Source of all values: a machine-learned model estimating the named method's output, not calculations or measurements. Some random noise has been added.

For F on O's site next to Ge on Si's site in ZrSiO4 (I41/amd), the estimated HSE E$_{bind}$ (neutral defects, positive means attraction) is about 0.5 eV.
Our estimated HSE estimate of the pairing energy for neutral pair from neutral constituents (energy cost of separating the pair) for the Ag_i-Sc_i associate in C-type scandium oxide is -0.51 eV.
Here the binding energy (positive if they attract) (between neutral defects) for a complex of interstitial Cl and In-site Co in CuAu-type As2GaIn (an ordered alloy) is given by estimated HSE as about 0.5 eV.
The short answer is that the estimated HSE binding energy of the complex for neutral pair from neutral constituents (positive if bound) for Te on O's site next to interstitial Ru in monoclinic HfO2 (P21/c) is 0.9 eV.
We consider the As<sub>Si</sub>-Br<sub>C</sub> complex in zinc-blende SiC, for which the estimated HSE E<sub>bind</sub> (neutral pair from neutral constituents, energy cost of separating the pair) is 0.75 eV.
